This document contains no calculations or measurements, only machine-learned estimates of what each named method would give. Some random noise has been added.

[ML-estimated DFT-r2SCAN] The relaxed separation work (lower of the values for leaving the impurity on the film or on the substrate) for iridium(111) on wurtzite-structured zinc oxide (10-10) with titanium at 0.88 monolayer coverage where the two meet (remark: not checked against measurements) is 2.9 J/m2.
Turning to the gold(001)/rutile-structured osmium dioxide (110) boundary decorated with 3.7 sulfur atoms per square nanometre (remark: this method has passed no lab check, and failed one on pairs that react), the ML-estimated r2SCAN+rVV10 film-substrate work of separation (including relaxation, with the impurity remaining on the surface where it is more stable) amounts to 1.1 J/m2.
Method: ML-estimated DFT-r2SCAN; property: dopant segregation energy (positive if the dopant prefers the semiconductor interior to every interface site); structure: gallium on a host lattice site at the junction of sodium and germanium(111) (remark: an idealized interface); value: -0.5 eV.
According to ML-estimated DFT-r2SCAN, the work of separation (relaxed, with the impurity staying on whichever surface gives the lower energy) for silicon nitride (10-10) (β-silicon nitride type) coated with ruthenium aluminide (110), with nitrogen at a coverage of 0.44 ML at the boundary (remark: not checked against measurements) equals 2.1 J/m2.
According to ML-estimated DFT-HSE06, the interstitial binding energy (relative to the existing neutral cluster and a distant neutral interstitial, positive if bound) for hydrogen at an interstitial site trapped by a monovacancy with one Ge substituted in its first shell in Si (elemental silicon) equals 2.4 eV.
Q: What is the ML-estimated DFT-HSE06 binding energy of the complex for neutral defects (energy released on pairing) for substitutional C on the As site complexed with an interstitial Hf atom in zinc-blende GaAs (F4̄3m)? A: 1.7 eV.
For the B_i defect where cobalt meets silicon(100) (remark: an idealized interface), ML-estimated DFT-r2SCAN gives the interface segregation energy (referenced to the dopant inside the semiconductor, negative if the best interface site attracts it) as about -3.76 eV.
Checked the ML-estimated DFT-HSE06 pairing energy for neutral pair from neutral constituents (positive means attraction) for the V_In–Au_In center in ZB indium(III) phosphide and got about -0.13 eV.
[ML-estimated r2SCAN+rVV10] The interfacial work of separation (both surfaces relaxed, impurity retained by the one that binds it more strongly) for the palladium(001)/BaO-terminated cubic perovskite-structured barium titanate (001) stack with a sheet density of 1.3e15 manganese atoms per cm² between the layers (remark: this method failed a lab check: a work of adhesion's change between two substrates) is 1.5 J/m2.
Q: What is the ML-estimated DFT-HSE06 attachment energy (one extra neutral interstitial joining a neutral cluster, positive if bound) for interstitial silver added to a vacancy with three C on neighbouring lattice sites in α-Ge? A: 4.11 eV.
ML-estimated DFT-r2SCAN bulk-to-interface transfer energy (dopant energy at the best interface site minus that in the semiconductor) for an interface between SiO1.22N0.52 and silicon(100) containing the selenium-on-Si substitution (remark: an idealized interface; a learned potential made the glass): -0.4 eV.
This section concerns Mn on Ge's site next to interstitial Au in zinc-blende SiGe (F-43m, an ordered alloy), whose association energy (neutral defects, positive = bound) in ML-estimated DFT-HSE06 is 1.4 eV.
For reference, the ML-estimated DFT-r2SCAN work of separation (relaxed, with the impurity staying on whichever surface gives the lower energy) for the nickel monoaluminide (110)/rutile-structured magnesium fluoride (110) interface with 11.4 sulfur atoms per square nanometre (remark: not checked against measurements) is 0.14 J/m2.
Note that the ML-estimated DFT-HSE06 binding energy (positive if they attract) (between neutral defects) for Na on Si's site next to Te on O's site in α-quartz SiO2 (P3221) is 6.9 eV.
The ML-estimated DFT-r2SCAN number for the segregation energy per dopant atom of sulfur at a site normally held by Si at the interface between VPt3 (relaxed from COD 2311011) and SiGe(100) (remark: an idealized interface) is -1.9 eV.
